Estimates, from a fitted model

# ML-estimated Young's modulus [GPa]; ML-estimated bulk modulus B [GPa]; ML-estimated formation enthalpy [eV/atom]; ML-estimated maximum zone-centre phonon frequency [cm⁻¹]; ML-estimated Debye temperature Θ_D [K]
Mo5As2Sn: 231 200 -0.16 310 370
In2C2O7: 115 108 -1.71 1600 424
DyYbFeErSi4O14: 174 155 -3.29 1100 507
Pt2B: 165 251 -0.21 590 255
Rh0.31Ru0.69: 407 290 0.01 250 510
MnH4B5N3: 64 42.2 -0.54 2700 507
C5MgNbTaTiZr: 386 223 -0.74 740 620
Ta2GaSi: 253 188 -0.39 440 339
CuTiNi2Sb2 (F-43m, cubic): 141 113 -0.41 280 315
CoHgMo (Cmcm, orthorhombic): 156 159 0.14 280 260
Ge2.85Sn0.15AsSb2: 69 49.8 -0.04 240 240
Ca3CrN4 (Pmn21): 107 90 -1.07 900 462
BaLa4Se7: 77 63 -2.29 210 233
GeC: 368 198 0.12 770 741
Al6Y5Pt: 137 85 -0.71 350 372
V2SO8: 86 46.1 -1.97 1300 430
Cu2Ga0.07Si0.93Se3 (Imm2): 60 55 -0.39 440 252
ZnB2Ru2: 282 225 -0.32 670 493
B4Ga2Mo: 323 184 -0.21 850 609
LaHo2NbS7 (Cmcm, orthorhombic): 96 75 -1.97 410 299
Zr2InSi: 158 107 -0.74 370 345
K0.92Fe0.08: 3.57 4.33 0.08 160 101
Zn1.09Cu0.91: 111 113 -0.12 220 325
Fe2O5: 145 93 -1.06 810 495